rhombohedral Ga<sub>4</sub>In<sub>4</sub>As<sub>7</sub>P [R3], point defect As<sub>i</sub> | ML-hybrid DFT (HSE06) (remark: further charges may be stable) | (0/1-) charge transition level above the VBM 0.9 eV
BeSmGeN3 [Cc], Sm antisite on the Ge site | ML-r2SCAN with HSE06 band edges (remark: further charges may be stable; 4f levels left out) | (0/1-) charge transition level above the VBM 0.9 eV
orthorhombic Cs<sub>3</sub>AsSe<sub>4</sub> [Pmn2<sub>1</sub>], point defect Cs<sub>i</sub> | ML-r2SCAN with HSE06 band edges (remark: further charges may be stable) | (0/1-) charge transition level above the VBM 1.8 eV
orthorhombic CoNiCa<sub>2</sub>N<sub>2</sub> [Pmmm], point defect Mg<sub>Ca</sub> | ML-hybrid DFT (HSE06) (remark: further charges may be stable) | (0/1-) charge transition level above the VBM 1.3 eV